# Learned estimates of DFT results for real and hypothetical materials (not first-principles results)

| Formula | Symmetry | Theory | Remark | Result |
|---|---|---|---|---|
| Sc<sub>3</sub>Mo<sub>2</sub>B<sub>4</sub>N<sub>4</sub> | R-3m, No. 166 | ML-PBEsol | - | ΔE<sub>f</sub> -1.32 eV atom⁻¹ |
| melt-quenched amorphous Ti<sub>0.79</sub>La<sub>0.21</sub>O<sub>1.895</sub> | - | ML-r2SCAN with HSE06's shift | a learned potential made the glass; this method failed a lab check | estimated Tauc optical gap 4.18 eV |